Approximate values from a learned model for possibly hypothetical materials

We ran ML-r²SCAN+rVV10 on a (0001)-oriented K2Na7Tl7Sn7Pb2S17 surface (space group #148) and found that its valence band maximum below the vacuum level is 4.06 eV. When a (10-2)-oriented Ag3Li3Gd4O9 surface (space group #11) is calculated with ML-r2SCAN, the surface energy is 0.75 J/m2. When amorphous Fe60Co11Hf29 is calculated with ML-r2SCAN (remark: a learned potential made the glass), the density (d) is 10.64 g/cm^3. When CsCrH2F6 (space group #15) is calculated with ML-HSE06, the ε_inf is 2.05. We ran ML-r²SCAN+rVV10 on LaRe3O12 (space group P63/m) and found that its electron band mass is 3.9 m₀. When amorphous 57.1ZnO-15P2O5-15In2O3-12.9Ga2O3 (mol%) is calculated with ML-r²SCAN+rVV10 (remark: a learned potential made the glass), the per-atom formation energy is -2.01 eV/atom. We ran ML-r²SCAN+rVV10 on amorphous 60.8ZnO-17La2O3-22.2HfO2 (mol%) (remark: a learned potential made the glass) and found that its Young's modulus is 92 GPa. We ran ML-r²SCAN+rVV10 on Pna21 BeSiN2(010) on P21/c La2Si2O7(011) (remark: this method failed a lab check) and found that its interfacial work of separation is 1.39 J/m2.